Surrogate-model predictions

4H-SiC [P63mc, No. 186], S–S complex (SC–SC) by surrogate HSE06 -> binding energy of the complex ((S_C–S_C)•••• from S_C•• + S_C••, energy cost of separating the pair) -1.84 eV
monoclinic HfO2 [P21/c, No. 14], Mo–C complex (MoHf–CO) by surrogate HSE06 -> binding energy of the complex ((C_O–Mo_Hf)× from C_O′ + Mo_Hf•, energy cost of separating the pair) 2.63 eV
Al2O3 [C2/m], Sn migration by the interstitial mechanism, θ-phase, charge +2 by estimated r2SCAN -> migration barrier 1.2 eV
bixbyite In2O3, Li–Si complex (Li_i–Si_In) by ML-HSE06 -> binding energy of the complex (neutral pair from neutral constituents, energy cost of separating the pair) 0.1 eV
HfSiO4 [I41/amd], Sc on Si's site next to Si on Hf's site by estimated HSE06 -> binding energy of the complex ((Sc_Si–Si_Hf)′′ from Sc_Si′ + Si_Hf′, energy cost of separating the pair) 0.47 eV
zinc-blende Si0.5Ge0.5 [F-43m, No. 216], Ga–B complex (GaGe–BSi), modeled as an ordered alloy by surrogate HSE06 -> binding energy of the complex (neutral pair from neutral constituents, energy cost of separating the pair) -0.5 eV
tetragonal GeO2, Cd–Al complex (CdGe–AlGe) by estimated HSE06 (remark: shallow levels aren't counted) -> (+/0) level relative to the valence band maximum 0.12 eV
GaP, phosphorus divacancy (VP–VP) by surrogate HSE06 -> binding energy of the complex ((v_P–v_P)•• from v_P• + v_P•, energy cost of separating the pair) 0.22 eV
2H-WSe2 [P63/mmc, No. 194], Nb–Ga complex (NbW–GaW) by ML-estimated HSE06 (remark: shallow levels aren't counted) -> (−/2−) level relative to the valence band maximum 0.69 eV
ZnTe, interstitial Mg diffusion, +2 charge state by ML-predicted r2SCAN -> migration barrier 0.85 eV
MgO, Cu–Sc complex (Cu_i–Sc_Mg) by surrogate HSE06 -> binding energy of the complex (n-type limit, EF = Ec, energy cost of separating the pair) 0.85 eV
rutile SnO2 [P42/mnm, No. 136], H–N complex (H_i–N_O) by surrogate HSE06 -> binding energy of the complex ((N_O–H_i)••••• from N_O•••• + H_i•, energy cost of separating the pair) -1.19 eV